To the reader: each result here is what a machine-learned model estimates the named functional would give, not a calculation or measurement. Some random noise has been added.

In the case of ZrSiO4 (I41/amd) with substitutional Ba on the Zr site sitting right next to a single Na interstitial, the binding energy (drop in energy from two distant neutral defects to one neutral pair) from ML-predicted HSE06 is about 6.22 eV.
Based on ML-predicted HSE06, the pair binding energy (energy of the isolated neutral defects minus that of the neutral pair) for an extra vanadium atom between lattice sites directly beside Be occupying one W site in WS2 (P63/mmc) is estimated at 4.20 eV.
Applied to the nearest-neighbour pair of an extra N atom between lattice sites and C substituting for Se in bulk 2H-WSe2, ML-predicted HSE06 gives the pair binding energy (neutral charge states, negative if unbound) as 2.36 eV.
Evaluating the neutral-pair binding energy (positive when the pair is more stable than its separate neutral parts) for a complex of one Nb atom in an interstitial position and one Cl atom in an interstitial position at nearest-neighbour separation in zinc-blende ZnTe with ML-predicted HSE06 gives about 2.4 eV.
For the pair binding strength (energy by which the neutral pair lies below its separate neutral constituents) of interstitial Cu as a nearest neighbour of As at a site normally held by Ga in wurtzite GaN, ML-predicted HSE06 yields 0.8 eV.
The table lists the ML-predicted HSE06 pair binding energy (neutral charge states, negative if unbound) for substitutional As on the O site and one As atom in place of a host O atom on neighbouring sites in SiO2 (P3221) as 1.0 eV.
Going by ML-predicted HSE06, the neutral complex binding energy for the Te_O substitutional defect adjacent to the Na_Sn substitutional defect in rutile SnO2 should be 6.19 eV.
ML-predicted HSE06 puts the pairing energy (isolated neutral defects minus neutral pair, positive if bound) for an extra S atom between lattice sites next to a single W interstitial in SnO2 (P42/mnm) at about 3.1 eV.
Property: neutral-state binding energy; system: one Si atom in place of a host O atom and Cr at an interstitial site on neighbouring sites in monoclinic ZrO2; ML-predicted HSE06 value: 2.5 eV.
